Machine-learning estimates, not calculations

Crystal & Method & Remark & W$_{sep}$ [J/m^2] \\
\hline
F-43m ZnS(110) on Pnma SrTa2O6(001) & ML-predicted r2SCAN+rVV10 & - & 0.6 \\
Cmc21 MoP2(111) on I41/amd YSi2(001) & ML-predicted r2SCAN+rVV10 & - & 1.9 \\
P-3m1 Ba5Nb4O15(0001) on Pnnm FeSe2(001) & ML-predicted r2SCAN+rVV10 & - & 0.5 \\
Ba$_{3}$SnO (100) on top of Gd$_{3}$GaO$_{6}$ (110) & ML-predicted r2SCAN+rVV10 & this method failed a lab check: work of separation & 1.3 \\